At the ML-r2SCAN+rVV10 level, Sr2Mg3S5(103) surface [I4/mmm] (from the bulk band edges) shows an ionisation energy of 4.69 eV. According to ML-r²SCAN, RhAsTe [P2_13] has an ion-clamped dielectric constant of 21.8.